ML-DFT (r2SCAN) predicts that CoPt4Zn3 [I4/mmm] has a net magnetization of 0.03 μ_B/atom.
ML-DFT (r2SCAN) predicts that Ba2CeN [P4/nmm] has a net magnetization of 0.00 μ_B/atom.